formula, symmetry, theory, interband contribution to ε2 at 2 eV
YAgIn, P6̄2m, ML-DFT (r2SCAN), 17.3
OsPdSb₆, Pn3̄, ML-DFT (r2SCAN), 28.0
Mg₁₀Ga₆C, P3̄1m, ML-DFT (r2SCAN), 29.2
Fe₂VInC, P4/mmm, ML-DFT (r2SCAN), 18.5
Sr₂Pd₂Pt₂As₃, I4̄m2, ML-DFT (r2SCAN), 13.5
Rh4CrCo, P4/mmm, ML-DFT (r2SCAN), 31.0
Sc₄SbPo₂Se, P2/m, ML-r2SCAN+rVV10, 8.5
NbCrRuV, F4̄3m, ML-DFT (r2SCAN), 39.4